Estimates, from a fitted model

For each compound: ML-estimated band gap [eV]; ML-estimated highest zone-center phonon frequency [cm⁻¹]
ZrSnSe4 0.94 260
SnHf0.6Ti0.4Se3 0.77 260
Mg0.99Co0.01O 6.34 430
GaV(OsO4)2 0.52 800
Mg3Sb0.83Bi1.17 0.16 240
RbLaZnTe3 2.00 180
Y3K3Cs4Ge3Te14 1.30 250
PrOSbS2 1.39 490
Cd3Ba2H10 3.19 1500
Ca2Fe0.97Ba0.03BrO3 2.18 660
EuGe0.95Si0.05HgSe4 2.03 310
PtFeLaTeO 0.74 430
Na6Cd6Sb4Se6S9 2.09 320
GaKGe2S6 (R-3m) 3.07 450
ZnK4Si2S7 3.76 600
SrSiHgS4 3.23 550
Rb2SnBr0.96Cl5.04 3.88 310
O0.94Ga0.06 (P3221) 3.28 1500
Be0.02Zn0.98O 3.32 600
Sb2CdS4 1.79 330
Si2Os 0.94 510
VF8Li4I (Pbcn) 2.67 720
MnGeTeS 1.06 310
PtCdLa2O6 2.17 640
Cu3V2S8 1.03 500
Ba2SmIn0.97Ga0.03Te5 1.32 190
GaCl3O9 6.68 1100
Fe3LiTi1.8Sn0.2O6 1.01 680
CrFeSb2O6 1.71 740
SN0.5O0.5 2.91 1200
Li0.81GaAg0.19Se2 2.55 370
Ag0.2Tl1.8GeTe3 0.50 210